{"formula": "amorphous Ge₈Si₁₆Te₇₆", "xc": "an ML model of a learned potential", "density [g/cc]": 4.9}
{"formula": "Sc₃Pd₅", "sg": "No. 36", "case": "(010)-oriented surface", "xc": "ML-r2SCAN meta-GGA", "specific surface energy [J/m2]": 1.4}
{"formula": "SbI₃Br₂Cl₆", "sg": "No. 2", "xc": "ML-r²SCAN+rVV10", "G-modulus [GPa]": 4.8}
{"formula": "ScSiTe₃", "sg": "No. 162", "case": "fluorine on the tellurium site", "xc": "ML-DD-RSH-CAM", "remark": "further charges may be stable", "charge-state transition level (+1/0) referenced to the VBM [eV]": 1.2}
{"formula": "amorphous Si54Sr28Sn18 oxide", "xc": "ML-r2SCAN meta-GGA", "remark": "a learned potential made the glass", "static dielectric constant": 8}
{"formula": "B₁₃W₈₇ glass", "xc": "ML-r2SCAN meta-GGA", "remark": "a learned potential made the glass", "density [g/cc]": 16.6}
{"formula": "SrZnO2", "sg": "Pnma", "case": "Cl on O's site", "xc": "ML-HSE06 hybrid DFT", "remark": "further charges may be stable", "charge-state transition level (+1/0) referenced to the VBM [eV]": 3.8}
{"formula": "BaCaSi", "sg": "No. 62", "case": "(102)-oriented surface, from the bulk band edges", "xc": "ML-HSE06 hybrid DFT", "IP [eV]": 2.5}
{"formula": "PtIn₂(110)/SrV₂O₆(101) interface", "xc": "ML-r²SCAN+rVV10", "remark": "this method failed a lab check", "work of separation [J/m2]": 0.6}
{"formula": "Li2Ba5W3O15", "sg": "P63mc", "case": "(11-20) surface", "xc": "ML-r²SCAN+rVV10", "IP [eV]": 4.9}
{"formula": "amorphous SiO₂/HfO₂ with a mixed-oxide dipole layer (50% Be, 50% Ba)", "xc": "ML-r2SCAN meta-GGA", "remark": "a learned potential made the glass; this method failed a lab check; the HfO2 is largely crystalline", "ΔV_T [V]": -0.82}
{"formula": "BaPtO₃", "sg": "No. 194", "xc": "ML-r2SCAN meta-GGA", "bulk modulus B [GPa]": 95}
{"formula": "SrMg₂N₂(101̄1)/KBrO₃(112̄0) interface", "xc": "ML-r²SCAN+rVV10", "remark": "this method failed a lab check", "work of separation [J/m2]": 0.6}
{"formula": "LuCu₄In", "sg": "No. 186", "case": "(101̄3)-oriented surface", "xc": "ML-r2SCAN meta-GGA", "specific surface energy [J/m2]": 1.6}
{"formula": "amorphous SiScAlOxNy (Si:Sc:Al = 51:33:16, O:N = 80:20)", "xc": "an ML model of a learned potential", "density [g/cc]": 3.0}
{"formula": "VWN4H4", "sg": "Pmma", "case": "(100) surface", "xc": "ML-r²SCAN+rVV10", "IP [eV]": 2.5}
{"formula": "Ba₂IF₃", "sg": "No. 129", "case": "(001)-oriented surface", "xc": "ML-r²SCAN+D4", "specific surface energy [J/m2]": 0.1}
{"formula": "Cs₂Cr₃Se₄", "sg": "No. 8", "xc": "ML-r2SCAN meta-GGA", "remark": "without LO-TO splitting", "top zone-centre optical mode [cm-1]": 293}
{"formula": "NiAs2 on Ge(110)", "xc": "ML-r²SCAN with HSE06 band edges", "remark": "this method failed a lab check", "n-type Schottky barrier height [eV]": 0.6}
{"formula": "Mo₆Hg", "sg": "No. 129", "case": "(001)-oriented surface", "xc": "ML-r2SCAN meta-GGA", "work function [eV]": 4.4}
{"formula": "CaF₂(110)/GaGeTe(0001) interface", "xc": "ML-r²SCAN+rVV10", "remark": "this method failed a lab check", "work of separation [J/m2]": 0.3}
{"formula": "tetragonal MoO₂(100)/Bi₂S₂Se(0001) [R3̄m] interface", "xc": "ML-r²SCAN+rVV10", "remark": "this method failed a lab check", "work of separation [J/m2]": 0.2}
{"formula": "F-43m CdS(110) on Fd-3m Si(110)", "xc": "ML-r²SCAN+rVV10", "remark": "this method failed a lab check", "work of separation [J/m2]": 1.8}
{"formula": "ZrRh₂", "sg": "No. 65", "case": "(010)-oriented surface", "xc": "an ML model of the study of adsorption in HSE06 (starting from r²SCAN's structures)", "N adsorption energy (HSE06) [eV]": -0.7}